Approximate values: calculated results with some random noise added.

Our approximate HSE estimate of the binding energy Eb (isolated defects minus complex) for neutral defects for an Al–C defect pair (Al_B–C_B) in h-boron nitride is 0.02 eV.
Note that the approximate HSE E(solute in Si) − E(solute in Si0.75Ge0.25) for zinc occupying germanium or silicon sites at the interface of silicon grown on (001)-oriented Si0.75Ge0.25 (1.66×10¹⁴ per cm²) (remark: the alloy is an ordered stand-in) is about 0.15 eV.
Q: What is the approximate HSE partitioning energy (bulk In0.5Ga0.5P minus bulk GaAs) for As- or P-site N at the In0.5Ga0.5P-on-GaAs(001) interface (1.56×10¹⁴ per cm²)? A: about -0.2 eV.
In approximate HSE, the partitioning energy (bulk In0.5Al0.5P minus bulk In0.5Ga0.5P) associated with S in place of P at the interface of In0.5Al0.5P on In0.5Ga0.5P(001) (1.55×10¹⁴ per cm²) is about -0.12 eV.
At the approximate r²SCAN level, the metastable ε(-/2-) − Ev for Si on C's site next to interstitial O in 4H-SiC (P63mc) is 2.1 eV.
At the approximate HSE level, the maximum saddle-point energy of jumps in which the solute moves for V_O-mediated N_O diffusion in polar orthorhombic hafnium oxide (#29, charge state +1) is 1.7 eV.
In this work, the barrier height ΦBn for monolayer arsenene on Ag(110) (remark: this method failed a lab check: a barrier's change between two contacts, against spectra) at the approximate r2SCAN+rVV10 with HSE06 band edges level is about 0.53 eV.
Approximate r2SCAN+rVV10 puts the W_sep for W(110) on YPO4(100) (zircon structure) (remark: this method failed a lab check: a work of adhesion's change between two substrates) at 1.0 J m⁻².
Evaluating the work of adhesion Wad for rigid separation for CoTi on amorphous SiO2 (remark: a learned potential made the glass) with approximate r²SCAN gives about 1.9 J m⁻².
Checked the approximate HSE E(Ge site, interior of Ge) − E(main interface site) for B replacing Ge or Si at the interface between Ge and the Si(111) substrate (1.95×10¹⁴ per cm²) and got about -0.15 eV.
For a Mg–Si defect pair (Mg_Si–Si_N) in beta-silicon nitride, we find the approximate HSE binding energy Eb (isolated defects minus complex) for neutral defects to be 5.55 eV.
Property: migration barrier in all three dimensions; system: interstitial Sn (Sn_i) diffusion in zinc telluride (ZnTe) (charge state 0); approximate HSE value: about 0.2 eV.
